Surrogate-model predictions

At the estimated HSE06 level, the N_i defect adjacent to the In_C substitutional defect in 3C-SiC in F-43m shows a binding energy (positive if they attract) (In_C(+1) + N_i(+1) → In_C–N_i(+2)) of 0.71 eV.
At the surrogate HSE06 level, the Nb_Hf-Nb_Hf pair in monoclinic HfO2 shows a complex binding energy for total charge +2 of -0.13 eV.
At the ML-HSE06 level, the F-on-O substitution adjacent to substitutional Ga on the O site in monoclinic ZrO2 shows a binding energy of the +1 complex of 0.38 eV.
According to ML-predicted HSE06, Ag in place of one Al atom next to a Ge atom occupying an Al site in sapphire (Al2O3) has a binding energy (positive if they attract) (Ag_Al(-1) + Ge_Al(+1) → Ag_Al–Ge_Al(0)) of 0.7 eV.
At the estimated HSE06 level, Ga in place of one Si atom beside a B_Si substitution in diamond cubic Si in Fd-3m shows a Fermi-level-dependent binding energy at mid-gap of -0.45 eV.
According to ML-predicted HSE06, the Na interstitial adjacent to one Fe atom in an interstitial position in α-quartz SiO2 has a complex binding energy for total charge -1 of 0.88 eV.
At the ML-predicted HSE06 level, Ca replacing a Ga atom paired with P replacing a Ga atom in beta-Ga2O3 in C2/m shows a binding energy in the neutral charge state of 3.56 eV.
At the surrogate HSE06 level, the In_Y-V_O complex in cubic Y2O3 in Ia-3 shows a binding energy (positive if they attract) (In_Y(0) + v_O(+1) → In_Y–v_O(+1)) of 0.41 eV.
According to estimated HSE06, the 1NN complex of Ba occupying one Zn site with Si occupying one O site in InGaZnO4 in P2/m (an ordered alloy) has an energy gain upon Ba_Zn(0) + Si_O(+2) → Ba_Zn–Si_O(+2) of 0.95 eV.
At the estimated HSE06 level, O at an interstitial site in the first coordination shell of a single B atom replacing Zr in Hf0.5Zr0.5O2 in hafnia's polar orthorhombic form, with Hf and Zr in alternate (001) planes shows an energy gain upon B_Zr(-3) + O_i(-2) → B_Zr–O_i(-5) of 0.12 eV.
According to surrogate HSE06, a B atom occupying a Mo site paired with F on the S site in 2H-MoS2 in P63/mmc has a binding energy (positive if they attract) (between neutral defects) of 1.69 eV.
At the ML-estimated HSE06 level, Ti at a Ga site beside substitutional Mn on the Ga sublattice in zinc-blende GaP in F-43m shows a binding energy of the complex formed via Mn_Ga(-1) + Ti_Ga(+1) → Mn_Ga–Ti_Ga(0) of 0.49 eV.
At the surrogate HSE06 level, a nearest-neighbor pair of a F_i interstitial and Si substituting for Ti in anatase TiO2 shows a binding energy in the neutral charge state of 0.27 eV.
According to ML-estimated HSE06, Ni at a site normally held by Ge with Al substituting for Si as its nearest neighbour in SiGe, ordered as zinc blende (the real alloy is random) has a binding energy of the 0 complex of 0.66 eV.